Estimated by a model fitted to DFT

2H-MoS2 in P63/mmc, Mg substituting for Mo next to the K interstitial
functional: ML-estimated HSE06
complex binding energy with E_F at the valence band's top: 0.47 eV

diamond cubic Si in Fd-3m, one Li atom in an interstitial position and Ag at a site normally held by Si on neighbouring sites
functional: estimated HSE06
binding energy of the pair in charge state -1: 1.2 eV

monoclinic HfO2, Li on Hf's site next to interstitial F
functional: ML-HSE06
binding energy for Li_Hf(-1) + F_i(0) → Li_Hf–F_i(-1): 1.65 eV

monoclinic Ga2O3, nearest-neighbour configuration of C on the O sublattice and substitutional C on the Ga site
functional: ML-estimated HSE06
binding energy (positive if they attract) (Fermi level at the host's own trapped hole's level): 0.96 eV